Estimated by a model fitted to DFT

## diamond cubic Si (Fd-3m), interstitial Co next to interstitial vanadium (V, which isn't a vacancy)
surrogate HSE06 results
binding energy of the complex (positive = bound) for (Coᵢ-vanadiumᵢ)[+2] formed from Coᵢ[+1] + vanadiumᵢ[+1]: 0.06 eV

## cubic boron nitride, substitutional Be impurity at the B site next to the Cr interstitial
ML-predicted HSE06 results
binding energy of the complex (positive = bound) for neutral defects: 5.76 eV

## wurtzite beryllium oxide, substitutional F impurity at the O site next to a substitutional Ga impurity at the Be site
ML-HSE06 results
binding energy of the complex (positive = bound) for neutral defects: 3.95 eV

## α-Al2O3 (R-3c), As on O's site next to O on Al's site
ML-predicted HSE06 results
binding energy of the complex (positive = bound) for Fermi level in the middle of the gap: 3.47 eV

## 2H-tungsten disulfide, substitutional Fe impurity at the W site next to interstitial S
ML-predicted HSE06 results
binding energy of the complex (positive = bound) for neutral defects: 0.51 eV

## molybdenite (molybdenum disulfide) (P6₃/mmc, no. 194), substitutional O impurity at the S site next to the Cu interstitial
estimated HSE06 results
binding energy of the complex (positive = bound) for neutral defects: 0.23 eV

## monoclinic ordered Hf₀.₅Zr₀.₅O₂ (Pc, no. 7), substitutional Mn impurity at the Hf site next to a missing O atom, an ordered alloy
ML-estimated HSE06 results
binding energy of the complex (positive = bound) for (Mn_{Hf}-v_{O})[+2] formed from Mn_{Hf}[0] + v_{O}[+2]: 0.49 eV

## 4H-silicon carbide (P6₃mc, no. 186), substitutional Te impurity at the Si site next to the H interstitial
surrogate HSE06 results
binding energy of the complex (positive = bound) for Fermi level in the middle of the gap: 1.14 eV

## zinc-blende indium phosphide (F-43m, no. 216), substitutional Ga impurity at the In site next to a substitutional La impurity at the In site
estimated HSE06 results
binding energy of the complex (positive = bound) for (Ga_{In}-La_{In})[0] formed from Ga_{In}[0] + La_{In}[0]: 0.09 eV

## alpha-gallium nitride, substitutional Be impurity at the Ga site next to antisite N on the Ga sublattice
ML-predicted HSE06 results
binding energy of the complex (positive = bound) for Fermi level in the middle of the gap: 0.84 eV

## zinc-blende Si₀.₅Ge₀.₅, substitutional Au impurity at the Ge site next to a substitutional Pt impurity at the Si site, an ordered alloy
surrogate HSE06 results
binding energy of the complex (positive = bound) for Fermi level at the conduction band minimum: 0.57 eV

## β-gallium oxide, substitutional P impurity at the Ga site next to a substitutional Zr impurity at the Ga site
ML-predicted HSE06 results
binding energy of the complex (positive = bound) for (P_{Ga}-Zr_{Ga})[+3] formed from P_{Ga}[+2] + Zr_{Ga}[+1]: -0.52 eV

## monoclinic HfO2 (P21/c), Be on Hf's site next to Mg on Hf's site
ML-HSE06 results
binding energy of the complex (positive = bound) for neutral defects: 1.46 eV

## monoclinic zirconia, substitutional Fe impurity at the Zr site next to a substitutional Sr impurity at the Zr site
estimated HSE06 results
binding energy of the complex (positive = bound) for Fermi level in the middle of the gap: -0.1 eV

## hexagonal lanthanum oxide, substitutional Sc impurity at the La site next to a substitutional Sr impurity at the La site
ML-HSE06 results
binding energy of the complex (positive = bound) for neutral defects: 0.4 eV

## diamond (carbon), substitutional N atom next to a substitutional Si atom
ML-estimated HSE06 results
binding energy of the complex (positive = bound) for (N_{C}-Si_{C})[+1] formed from N_{C}[+1] + Si_{C}[0]: 1.14 eV

## cubic gallium arsenide, substitutional Ge impurity at the Ga site next to a substitutional Si impurity at the Ga site
ML-estimated HSE06 results
binding energy of the complex (positive = bound) for (Ge_{Ga}-Si_{Ga})[+2] formed from Ge_{Ga}[+1] + Si_{Ga}[+1]: -0.29 eV

## InGaZnO4 (P2/m), N on O's site next to Na on In's site, an ordered alloy
surrogate HSE06 results
binding energy of the complex (positive = bound) for (N_{O}-Na_{In})[−2] formed from N_{O}[0] + Na_{In}[−2]: -0.1 eV

## beta-silicon nitride (P6₃/m, no. 176), substitutional Se impurity at the N site next to the Cr interstitial
ML-estimated HSE06 results
binding energy of the complex (positive = bound) for neutral defects: 1.24 eV

## wurtzite aluminum nitride (P6₃mc, no. 186), substitutional Mn impurity at the Al site next to a substitutional Ti impurity at the Al site
ML-estimated HSE06 results
binding energy of the complex (positive = bound) for (Mn_{Al}-Ti_{Al})[−2] formed from Mn_{Al}[−1] + Ti_{Al}[−1]: -0.28 eV

## periclase (magnesium oxide), substitutional Ca impurity at the Mg site next to a substitutional Li impurity at the Mg site
ML-predicted HSE06 results
binding energy of the complex (positive = bound) for Fermi level at the conduction band minimum: 0.08 eV

## fluorite calcium fluoride, substitutional P impurity at the F site next to the Cl interstitial
surrogate HSE06 results
binding energy of the complex (positive = bound) for neutral defects: 2.04 eV

## rutile titanium dioxide, substitutional B impurity at the Ti site next to a missing Ti atom
surrogate HSE06 results
binding energy of the complex (positive = bound) for Fermi level in the middle of the gap: 0.23 eV

## diamond-cubic Ge (Fd-3m), N on Ge's site next to interstitial F
estimated HSE06 results
binding energy of the complex (positive = bound) for Fermi level in the middle of the gap: 1.06 eV

## tetragonal tin monoxide, substitutional F impurity at the O site next to a substitutional Ta impurity at the Sn site
ML-HSE06 results
binding energy of the complex (positive = bound) for Fermi level in the middle of the gap: -0.3 eV

## rutile germanium dioxide (P4₂/mnm, no. 136), substitutional Ta impurity at the Ge site next to the Cu interstitial
ML-predicted HSE06 results
binding energy of the complex (positive = bound) for (Ta_{Ge}-Cuᵢ)[+1] formed from Ta_{Ge}[+1] + Cuᵢ[0]: 0.4 eV

## alpha-quartz SiO2 (P3221), I on O's site next to interstitial Li
ML-estimated HSE06 results
binding energy of the complex (positive = bound) for Fermi level at the valence band maximum: -1.23 eV

## bixbyite indium oxide, substitutional Si impurity at the O site next to the H interstitial
ML-estimated HSE06 results
binding energy of the complex (positive = bound) for (Si_{O}-Hᵢ)[+1] formed from Si_{O}[0] + Hᵢ[+1]: 0.66 eV

## zincite (zinc oxide), substitutional Si impurity at the O site next to a substitutional Y impurity at the Zn site
ML-HSE06 results
binding energy of the complex (positive = bound) for (Si_{O}-Y_{Zn})[+3] formed from Si_{O}[+2] + Y_{Zn}[+1]: -0.61 eV

## cubic gallium phosphide, substitutional Nb impurity at the Ga site next to a substitutional Zn impurity at the Ga site
ML-estimated HSE06 results
binding energy of the complex (positive = bound) for Fermi level at the conduction band minimum: -0.08 eV